Estimated by a model fitted to DFT

Calculations on a HoTl(111) (Pm3̄m)/Th₃N₄(0001) (R3̄m) stack with estimated r2SCAN+rVV10 (remark: this method failed a lab check: work of separation) yield an ideal work of separation of 1.59 J m-2.
With estimated r2SCAN+rVV10, we obtain for a Zr₃Te(110) (I4̄)/SrNbO₃(101) (Pnma) stack an ideal work of separation of 2.97 J m-2.